A fitted model's guesses for real and hypothetical materials

* YBi2AlO6 in R3, no. 146: ML-DFT-PBEsol modulus of rigidity (G) 34 GPa